Within ML-DFT (r2SCAN), YMgRh6 [Pmm2] is found to have an Im ε_inter at ħω = 1.5 eV of 40.7.

Bi1 Li1 O12 P4 [#14] was studied in ML-r²SCAN shifted to the HSE06 gap, where its photon energy hν at the 1 per micron onset of direct absorption equals 6.46 eV.

Within ML-DFT (r2SCAN), Mg1 Ni6 Sr2 V1 Zn4 [#162] is found to have an Im ε_inter at ħω = 1.25 eV of 29.2.

Within ML-DFT (r2SCAN), Co2 La1 Li3 [#63] is found to have a maximum spin moment within an atomic sphere of 1.69 μ_B.